Q: What does ML-r2SCAN+D3 give for glassy Se₀.₄₈Ge₀.₂₃Sb₀.₂Ga₀.₀₉ (remark: a learned potential made the glass)?
A: The energy of formation (E_form) is -0.19 eV atom⁻¹.

Q: What does ML-r2SCAN give for glassy silicon titanium oxynitride (Si₀.₆₁Ti₀.₃₉O₁.₂₄N₀.₅₀₇) (remark: a learned potential made the glass)?
A: The energy of formation (E_form) is -2.33 eV atom⁻¹.

Task: estimate the ML-r2SCAN+D3 result for amorphous Ge24Se37Te39 (remark: a learned potential made the glass).
Answer: energy of formation (E_form) -0.04 eV atom⁻¹

Q: What does ML-r2SCAN give for glassy lanthanum germanium oxynitride (La₀.₆Ge₀.₄O₁.₀₅₄N₀.₄₃₁) (remark: a learned potential made the glass)?
A: The energy of formation (E_form) is -2.47 eV atom⁻¹.

Q: What does ML-r2SCAN give for amorphous Si63La20Y17 oxide (remark: a learned potential made the glass)?
A: The energy of formation (E_form) is -3.24 eV atom⁻¹.

Task: estimate the ML-r2SCAN result for amorphous Al38Si35Y27 oxide (remark: a learned potential made the glass).
Answer: energy of formation (E_form) -3.25 eV atom⁻¹

Task: estimate the ML-r2SCAN result for glassy aluminum strontium magnesium oxynitride (Al₀.₉Sr₀.₀₇Mg₀.₀₃O₀.₇₄N₀.₄₇₃) (remark: a learned potential made the glass).
Answer: energy of formation (E_form) -2.33 eV atom⁻¹

Task: estimate the ML-r2SCAN result for amorphous Sc78Ta22 oxynitride with 28% N (remark: a learned potential made the glass).
Answer: energy of formation (E_form) -2.72 eV atom⁻¹